Predictions of a model fitted to DFT for possibly hypothetical materials (not first-principles results).

[ML-r2SCAN+rVV10] Si3AsP2 in C2/m, (001) surface: surface energy γ = 0.1 J/m²
[ML-r2SCAN] SiO2/HfO2 (amorphous, oxide dipole layer with Ra/Ga = 50/50) (remark: a learned potential made the glass; this method failed a lab check; the HfO2 is largely crystalline): shift in threshold voltage = -0.67 V
[ML-r2SCAN+rVV10] Ag2BaSiSe4 (001) [I222] with a tetragonal Ca4As2O (001) overlayer (remark: this method failed a lab check): work of separation (WoS) = 0.6 J/m²
[ML-r2SCAN] AgMg6AlSn8(BS3)16 in R-3: r2SCAN-calculated ε_inf = 6.1
[ML-r2SCAN+rVV10] La2H3Se3S3N3 in P2_1/c, monoclinic: hole effective mass mh* = 1.7 m0
[ML-r2SCAN] Ta2MoFe6 in I4_1/amd, tetragonal: estimated bandgap = 0.0 eV
[ML-HSE06 with spin–orbit coupling] SiGe (Ge fraction 0.90625)/SiGe (Ge fraction 0.34375) interface, (110) orientation, at the in-plane lattice constant of Si0.125Ge0.875 (remark: this method failed a lab check): valence band offset ΔEv (positive if lower in Si0.65625Ge0.34375) = 0.4 eV
[ML-r2SCAN+rVV10 with HSE06 band edges] cubic InP (100) covered by tetragonal LaOCl (001), fit 2: valence band offset ΔEv (positive if lower in InP) = -2.8 eV
[ML-HSE06] CdAg4Ge4Te4Se3 in P3m1, trigonal: high-frequency dielectric constant = 16
[ML-HSE06 on a learned potential's paths] scandium sesquisulfide in Fddd, orthorhombic, interstitial scandium diffusion, ion charge: 3, path: the easiest: migration energy ΔEm = 2.1 eV
[ML-r2SCAN] InTa2N2(100) surface in P2_1/c, monoclinic: surface energy γ = 0.9 J/m²
[ML-HSE06] BiHf7Zr8O32 in Cmm2, orthorhombic: high-frequency dielectric constant = 4.6